A fitted model's guesses for real and hypothetical materials

Calculations on PbSr4Te5 (I4/mmm) with ML-r2SCAN shifted to the HSE06 gap with spin–orbit coupling yield a refractive index at 589 nm (across c) of 3.39.
With ML-DFT (r2SCAN), we obtain for BaSr3Al2Ga6Ni5 (P3m1) a resistivity times mean free path along worst axis of 67 ×10⁻¹⁶ Ω m².
With ML-r2SCAN+U shifted to the HSE06 gap, we obtain for Na3S(PO4)2 (P-3m1) an onset of direct absorption at 1 per μm of 4.95 eV.
With ML-DFT (r2SCAN), we obtain for Rh2SnZn (#71) a reflectance (550 nm) of 49.6 %.
With ML-r2SCAN shifted to the HSE06 gap, we obtain for NbNd3O8Pb2Te9 (#63) a direct absorption at 589 nm of 24.9 per μm.
With ML-DFT (r2SCAN), we obtain for As3Hf2La4O5 (#38) a volume of 19.5 Å³ per atom.
Calculations on Cu3Te4Zn (#215) with ML-DFT (r2SCAN) yield a magnetic moment of 0.000 μB per atom.
Calculations on CsErSe2 (#166) (at 300 K) with ML-r2SCAN+rVV10 yield a lattice thermal conductivity of 3.00 W/(m K).
With ML-DFT (r2SCAN), we obtain for Ca3In4Mg2Ni7Pt (#12) a resistivity times mean free path along best axis of 12.2 ×10⁻¹⁶ Ω m².
Calculations on Mg5Ag4Ge (P4/mmm) with ML-DFT (r2SCAN) yield an interband ε2 (1.5 eV) of 22.4.
Calculations on Ir2NiV8 (#71) with ML-DFT (r2SCAN) yield an interband ε2 (3 eV) of 24.2.
Calculations on FeO6SbSn (0001) (#163) with ML-r2SCAN+U yield a filled surface states above valence top of 0.66 eV.